Bi$_6$H$_3$Li$_2$N$_3$O$_7$ in P2$_1$, No. 4 was studied in ML-r2SCAN+rVV10, where its energy offset between the first and second valence bands equals 0.004 eV.
Within ML-r2SCAN+rVV10, AuK$_6$Br$_5$ in C2/m, No. 12 is found to have an energy offset between the first and second valence bands of 0.624 eV.
Within ML-r²SCAN, Zn$_2$MgP$_2$ in P$\bar{3}$m1, No. 164 is found to have an energy offset between the first and second valence bands of 0.000 eV.
Within ML-r²SCAN, AlHgAgF$_6$ in P$\bar{3}$1c, No. 163 is found to have an energy offset between the first and second valence bands of 0.000 eV.
Within ML-r²SCAN, TiIrSb in Pnnm is found to have an energy offset between the first and second valence bands of 0.005 eV.
Within ML-r²SCAN, PbNaFrF$_6$ in P312, No. 149 is found to have an energy offset between the first and second valence bands of 0.002 eV.
Bi4H5N2O3P in P21/c was studied in ML-r2SCAN+rVV10, where its energy offset between the first and second valence bands equals 0.076 eV.
Within ML-r²SCAN, Cu$_2$GeO$_3$ in Pnma, No. 62 is found to have an energy offset between the first and second valence bands of 0.002 eV.
Within ML-r2SCAN+rVV10, Au$_6$K$_3$CsS$_5$ in P31m, No. 157 is found to have an energy offset between the first and second valence bands of 0.001 eV.
Sr2PaSb3 in C2/m was studied in ML-r2SCAN+rVV10, where its energy offset between the first and second valence bands equals 0.001 eV.
Within ML-r²SCAN, GaScLi$_2$O$_4$ in Pm, No. 6 is found to have an energy offset between the first and second valence bands of 0.048 eV.
Ag$_2$Zn$_4$ThCs$_2$As$_2$Se$_5$ in R3, No. 146 was studied in ML-r2SCAN+rVV10, where its energy offset between the first and second valence bands equals 0.077 eV.
Within ML-r²SCAN, Mo$_3$Y$_{11}$K$_3$At$_{18}$N$_{24}$ in P$\bar{1}$, No. 2 is found to have an energy offset between the first and second valence bands of 0.106 eV.
Within ML-r²SCAN, GaNiDy$_3$Se$_7$ in P6$_3$, No. 173 is found to have an energy offset between the first and second valence bands of 0.001 eV.
CaH$_2$F$_{14}$As$_2$ in P$\bar{1}$, No. 2 was studied in ML-r2SCAN+rVV10, where its energy offset between the first and second valence bands equals 0.005 eV.
TaAgCl$_2$F$_4$ in P4$_2$/mcm, No. 132 was studied in ML-r²SCAN, where its energy offset between the first and second valence bands equals 0.003 eV.
Within ML-r²SCAN, KTeF$_5$ in C2/c, No. 15 is found to have an energy offset between the first and second valence bands of 0.105 eV.
Within ML-r2SCAN+rVV10, Ge$_6$H$_6$ClN in Pnma, No. 62 is found to have an energy offset between the first and second valence bands of 0.000 eV.
Within ML-r²SCAN, TaCsB$_2$O$_6$ in Cc, No. 9 is found to have an energy offset between the first and second valence bands of 0.096 eV.
Lu$_4$TlO$_6$At in P6/mmm, No. 191 was studied in ML-r2SCAN+rVV10, where its energy offset between the first and second valence bands equals 0.389 eV.
Within ML-r²SCAN, Be7SiN6 in P-4m2 is found to have an energy offset between the first and second valence bands of 0.013 eV.
Within ML-r²SCAN, AlZnAg4Ge2F12 in P-1 is found to have an energy offset between the first and second valence bands of 0.564 eV.
RaSiH$_6$ in P2$_1$, No. 4 was studied in ML-r²SCAN, where its energy offset between the first and second valence bands equals 0.341 eV.
Within ML-r²SCAN, VCuRb$_2$O$_4$ in P2$_1$/m, No. 11 is found to have an energy offset between the first and second valence bands of 0.010 eV.
Ag$_8$BeSc$_7$Mg$_7$TmS$_{24}$ in Cmcm, No. 63 was studied in ML-r²SCAN, where its energy offset between the first and second valence bands equals 0.007 eV.
SrNa$_2$GeSe$_4$ in I$\bar{4}$2m, No. 121 was studied in ML-r²SCAN, where its energy offset between the first and second valence bands equals 0.215 eV.
t-barium tetrafluorostannate was studied in ML-r2SCAN+rVV10, where its energy offset between the first and second valence bands equals 0.001 eV.
Within ML-r²SCAN, Bi$_7$Na$_3$S$_{12}$ in C2/m, No. 12 is found to have an energy offset between the first and second valence bands of 0.089 eV.
Within ML-r2SCAN+rVV10, Al$_3$H$_{33}$C$_{17}$N$_9$Cl$_9$ in P1, No. 1 is found to have an energy offset between the first and second valence bands of 0.060 eV.
HfLi$_2$Br$_6$ in P$\bar{3}$1m, No. 162 was studied in ML-r2SCAN+rVV10, where its energy offset between the first and second valence bands equals 0.038 eV.
Within ML-r2SCAN+rVV10, NH$_4$LaHP$_3$O$_{10}$ in P$\bar{1}$, No. 2 is found to have an energy offset between the first and second valence bands of 0.009 eV.
Mo$_2$SrO$_6$ in P2$_1$/c, No. 14 was studied in ML-r²SCAN, where its energy offset between the first and second valence bands equals 0.003 eV.